Estimates, from a fitted model

It is known that Rb₆Al₄Zn₁₀S₁₉ has an ML-estimated electronic dielectric constant of 4.09. It is known that Ti₀.₄₅V₀.₅₅S has an ML-estimated electronic dielectric constant of 10.9.